Estimated by a model fitted to DFT

crystal  functional  remark  work of separation [J/m²]
YZn(110) [Pm-3m]/LaLuO3(100) [Pnma] junction  estimated r²SCAN+rVV10  this method failed a lab check: work of separation  1.6